Source of all values: a machine-learned model estimating the named method's output, not calculations or measurements. Some random noise has been added.

For Cu(111)/CaO(001) with B at an areal density of 7.5 nm^-2 between film and substrate (remark: this method failed a lab check: a work of adhesion's change between two substrates), the ML-estimated r2SCAN+rVV10 separation energy per unit area (after relaxation, impurity kept on the side that minimizes the energy) is 2.2 J/m^2.
Within the ML-estimated r2SCAN approximation, the work of separation after relaxation for Cd(0001) on BaWO4(001) with a sheet density of 1.1e15 H atoms per cm² between them (remark: not checked against measurements) takes the value about 0.2 J/m^2.
Note that the ML-estimated r2SCAN interface segregation energy for Ta at an interstitial site located at the Si(110)/CuTe boundary (remark: an idealized interface) is -2.46 eV.
Entry for substitutional zirconium on the silicon site neighboring a vanadium interstitial defect in zinc-blende Si0.5Ge0.5 (an ordered alloy): ML-estimated HSE06 binding energy (positive means attraction) for neutral defects = about 1.1 eV.
Note that the ML-estimated HSE06 association energy for neutral defects (energy released on pairing) for Pt on Ge's site next to interstitial Al in diamond-cubic Ge (Fd-3m) is 2.4 eV.
Applied to the Cu(111)/corundum-structured In2O3(0001) interface after the addition of 7.6 atoms of H per square nanometre (remark: not checked against measurements), ML-estimated r2SCAN gives the relaxed adhesion energy (work per area to split the interface, minimized over which surface keeps the impurity) as about 0.7 J/m^2.
Q: What is the ML-estimated r2SCAN segregation energy (minimum dopant energy over interface sites minus its energy within the semiconductor) for an interstitial Cl atom at the interface of ScGe on SiGe(110) (remark: an idealized interface)? A: -1.70 eV.
For Mg substituting for Si at the interface that Si(110) forms with ScGe (CrB type) (remark: an idealized interface), we find the ML-estimated r2SCAN segregation energy per dopant atom to be -3.8 eV.
For the Va(Si)–Ba(Ge) complex in zinc blende SiGe (No. 216, an ordered alloy), the binding energy for neutral pair from neutral constituents (energy cost of separating the pair) at the ML-estimated HSE06 level of theory is 3.3 eV.
The ML-estimated r2SCAN+rVV10 number for the interfacial work of separation (both surfaces relaxed, impurity retained by the one that binds it more strongly) of Cd(0001)/tetragonal zirconia-structured ZrO2(101) with 11.0 atoms of C per square nanometre between film and substrate (remark: this method failed a lab check: a work of adhesion's change between two substrates) is 0.3 J/m^2.
Method: ML-estimated r2SCAN+rVV10; property: work of separation (relaxed, with the impurity staying on whichever surface gives the lower energy); structure: Ag(111) in contact with Ru-terminated RuSi(111) across an interface containing 3.4 atoms of C per square nanometre (remark: this method has passed no lab check, and failed one on pairs that react); value: 2.1 J/m^2.
Entry for α-cristobalite-structured SiO2(111) covered first with B at 0.80 monolayer coverage and then with Ag(111) (remark: this method failed a lab check: a work of adhesion's change between two substrates): ML-estimated r2SCAN+rVV10 relaxed work of separation (cost per unit area of detaching the film, with the impurity on the more favourable face) = 0.68 J/m^2.
Going by ML-estimated HSE06, the E_b for neutral pair from neutral constituents (energy released on pairing) for the (Ni_i + S_i) complex in rutile germanium dioxide should be 2.50 eV.
If ML-estimated HSE06 is used for the Zr-C pair (Zrᵢ–Cᵢ) in zincblende SiGe (compositionally ordered alloy), the resulting pairing energy for neutral defects (> 0 is attractive) is 1.7 eV.
Note on an overlayer of Cd(0001) on B-terminated Ta2B(001) with O at 1/2 monolayer coverage at the buried interface (remark: not checked against measurements): relaxed separation work (lower of the values for leaving the impurity on the film or on the substrate) with ML-estimated r2SCAN is about 0.4 J/m^2.
